Machine-learning estimates for possibly hypothetical materials.

Compound & Method & Remark & Result \\
\hline
a-Ge0.49Sb0.33Si0.18 & ML-r2SCAN+D3 & a learned potential made the glass & predicted band gap excluding tail states 1.2 eV \\
amorphous Se55Mg39Al6 oxynitride with 20% N & ML-DFT-HSE06 & a learned potential made the glass & predicted energy gap including band tails 3.8 eV \\
a-Se0.5Sb0.26As0.13Ga0.11 & ML-r2SCAN+D3 & a learned potential made the glass & predicted band gap excluding tail states 1.5 eV \\
a-S0.51Sb0.25Ge0.18Si0.06 & ML-DFT-HSE06 & a learned potential made the glass & predicted band gap excluding tail states 2.1 eV \\
a-Se0.73Ge0.27 & ML-r2SCAN+D3 & a learned potential made the glass & predicted band gap excluding tail states 1.8 eV \\
amorphous Si65Y23Ta7Sc5 oxide & ML-DFT-HSE06 & a learned potential made the glass & predicted energy gap including band tails 5.6 eV \\
a-Ga0.42Se0.34Si0.13Ge0.11 & ML-DFT-HSE06 & a learned potential made the glass & predicted band gap excluding tail states 2.1 eV \\
melt-quenched amorphous silicon lanthanum oxynitride (La/(Si+La) = 0.29, N/(N+O) = 0.2) & ML-DFT-HSE06 & a learned potential made the glass & predicted energy gap including band tails 4.6 eV \\
a-Si0.64La0.26Sr0.1O1.77 & ML-DFT-r2SCAN & a learned potential made the glass & predicted energy gap including band tails 4.5 eV \\
a-Mg0.73Si0.12Nb0.1Al0.05O1.29 & ML-DFT-HSE06 & a learned potential made the glass & predicted energy gap including band tails 4.7 eV \\
a-As0.35S0.24Se0.22Si0.12Ge0.07 & ML-DFT-HSE06 & a learned potential made the glass & predicted band gap excluding tail states 2.3 eV \\
a-Si0.72La0.28O1.86 & ML-DFT-HSE06 & a learned potential made the glass & predicted energy gap including band tails 5.8 eV \\
a-Se0.78Ge0.22 & ML-r2SCAN+D3 & a learned potential made the glass & predicted band gap excluding tail states 1.8 eV \\
amorphous silicon tantalum oxynitride (Si0.56Ta0.44O2.026N0.129) & ML-DFT-r2SCAN & a learned potential made the glass & predicted energy gap including band tails 3.3 eV \\
amorphous aluminum tantalum oxynitride (Al0.54Ta0.46O1.084N0.584) & ML-DFT-HSE06 & a learned potential made the glass & predicted energy gap including band tails 3.5 eV \\
a-Al0.5Mg0.38Si0.12O1.37 & ML-DFT-r2SCAN & a learned potential made the glass & predicted energy gap including band tails 3.9 eV \\
a-Si0.43Mg0.37Sr0.2O1.43 & ML-DFT-HSE06 & a learned potential made the glass & predicted energy gap including band tails 5.3 eV \\
a-Se0.61S0.24Ge0.11Si0.04 & ML-r2SCAN+D3 & a learned potential made the glass & predicted band gap excluding tail states 1.9 eV \\
amorphous Si64Al31Y5 oxynitride with 12% N & ML-DFT-HSE06 & a learned potential made the glass & predicted energy gap including band tails 5.0 eV \\
a-Si0.59Sr0.41O1.59 & ML-DFT-HSE06 & a learned potential made the glass & predicted energy gap including band tails 5.4 eV \\
a-Te0.63Ge0.32Sb0.05 & ML-DFT-HSE06 & a learned potential made the glass & predicted band gap excluding tail states 1.2 eV \\
amorphous Mg44Al29Si18Ti9 oxide & ML-DFT-HSE06 & a learned potential made the glass & predicted energy gap including band tails 4.8 eV \\
a-Te0.77Si0.13Ge0.1 & ML-r2SCAN+D3 & a learned potential made the glass & predicted band gap excluding tail states 1.0 eV \\
amorphous gallium lanthanum yttrium magnesium oxynitride (Ga0.54La0.26Y0.11Mg0.09O0.869N0.391) & ML-DFT-r2SCAN & a learned potential made the glass & predicted energy gap including band tails 2.7 eV \\